{"compound": "KNa₄F₅", "space_group": "C2/m", "method": "ML-r²SCAN+rVV10 shifted to the HSE06 gap", "lowest photon energy with direct absorption coefficient α_dir ≥ 1 μm⁻¹ [eV]": 8.44}
{"compound": "Hf₇Sc₂Sn₂Ir₃Os₈", "space_group": "P6₃/mmc", "method": "ML-DFT (r2SCAN)", "root-mean-square Fermi velocity [×10⁵ m/s]": 2.65}
{"compound": "Sr₂CuTaO₆", "space_group": "Fm-3m", "method": "ML-DFT (r2SCAN)", "C12 [GPa]": 100}
{"compound": "SrMn₆Zn₂Si₂S₁₂", "space_group": "R-3", "method": "ML-DFT (r2SCAN)", "maximum phonon gap [cm^-1]": 92}